crystal  symmetry  case  functional  remark  result
(221)-oriented C8H7IO surface  Cc, No. 9  -  ML-r2SCAN+rVV10  -  ionization energy 5.50 eV
Ni2In in contact with ZnO (000-1)  -  -  ML-r2SCAN with HSE06 band edges  this method failed a lab check  electron barrier 0.18 eV
YZrTe2  P-3m1, No. 164  migration of the tellurium vacancy, path: the easiest  ML-r2SCAN+rVV10 on a learned potential's paths  -  migration barrier 1.84 eV
PbBi4S7  C2/m, No. 12  -  ML-r2SCAN and r2SCAN+rVV10  -  static permittivity 94
Cd7SnTe8  F-43m, No. 216  tellurium-on-tin antisite  ML-r2SCAN+rVV10 with HSE06 band edges  further charges may be stable  transition level above valence band (0/-1) 0.83 eV
CaMn2Si2  I4/mmm  -  ML-r2SCAN  -  shear modulus 63 GPa
LaZnAsO  P4/nmm, No. 129  evaluated at temperature T = 300 K  ML-r2SCAN  -  isotopically pure lattice thermal conductivity 6.3 W/(m K)
CoRu2PdAs  P4/mmm, No. 123  -  ML-r2SCAN  -  plasma frequency 4.24 eV
Sr3In2O5Se  P4/mmm, No. 123  -  ML-HSE06  -  electronic permittivity 4.19
1L-h-BN/Ti2CCl2 interface  -  -  ML-r2SCAN+rVV10 with HSE06 band edges  this method failed a lab check  electron barrier 3.68 eV
Pr2Al3NO7  Aea2, No. 41  missing oxygen atom, optimal growth conditions for forming the defect  ML-r2SCAN with HSE06 band edges  further charges may be stable  formation energy with Fermi level in mid gap 1.44 eV
(111)-oriented Ra16Ag8Sc7GaO32 surface  I4/mmm, No. 139  -  ML-r2SCAN  -  surface energy 0.87 J/m2
(100)-oriented Mg4B6O12Se surface  I-43m, No. 217  from the bulk band edges  ML-HSE06  -  ionization energy 8.29 eV
K0.5Na0.5NbO3/LaScO3 on BiScO3(001)  -  -  an ML model of a dielectric-dependent hybrid+SOC  this method failed a lab check  hole barrier from the first layer into the second 0.25 eV
Pt (001)–RuO2 (110) (rutile structure) interface  -  -  ML-r2SCAN+rVV10  this method failed a lab check  work of separation 2.05 J/m²
Cs2Sn2PN  P-1  -  ML-HSE06  -  electronic permittivity 6.48
Cs3Ta2S11  Pmm2, No. 25  -  ML-r2SCAN+rVV10  -  hole mass 8.9 m_e
amorphous 70.3TiO2-19.8SiO2-6Ta2O5-3.8Al2O3 (mol%)  -  -  an ML model of a learned potential  -  density 4.16 g/cm³
amorphous Si0.83Y0.11Ba0.06O1.49N0.263  -  -  ML-r2SCAN+rVV10  a learned potential made the glass  Young's modulus 84 GPa
Im-3m W(110) on R-3m B6O(10-11)  -  -  ML-r2SCAN+rVV10  this method failed a lab check  work of separation 4.33 J/m²
MgIr6In8  I-42d  -  ML-r2SCAN  -  shear modulus 49 GPa
Pm-3m YMg(100) on P-4m2 AlGaAs2(112) [zincblende (110)]  -  -  ML-r2SCAN+rVV10  this method failed a lab check  work of separation 2.29 J/m²
amorphous 38.7Al2O3-54SnO2-7.3In2O3 (mol%)  -  -  ML-r2SCAN+rVV10  a learned potential made the glass  Young's modulus 146 GPa
W in contact with AlSb (110)  -  -  ML-r2SCAN  -  interface energy 1.75 J/m²
Cs2TlAlF6  Fm-3m, No. 225  -  ML-r2SCAN  -  energy of formation -3.21 eV/atom
(010)-oriented Hf2CuZn2 surface  C2/m, No. 12  -  ML-r2SCAN  -  work function 4.34 eV
Hg2MnF8  C2/m, No. 12  -  ML-r2SCAN+U and HSE06  -  static permittivity 8.1
Zr5Ge3  I4/mcm  (114) surface  ML-r2SCAN  -  surface energy 1.83 J/m2
NiRh2Ru  P4/mmm  -  ML-HSE06  -  estimated band gap 0.00 eV
SnSbO3F  P21/c, No. 14  -  ML-r2SCAN and r2SCAN+rVV10  -  electronic permittivity 4.06
SrAs2P5Ru  Imm2, No. 44  -  ML-r2SCAN  -  shear modulus 39.3 GPa
(130)-oriented HfZr2Sc3SbC2 surface  Cmmm, No. 65  -  ML-r2SCAN  -  surface energy 1.54 J/m2